These calculated values have been blurred a little, so none is exact

1. monoclinic HfO2, Zr at a Hf site: approximate HSE06 transition level above valence band (0/-1) 5.48 eV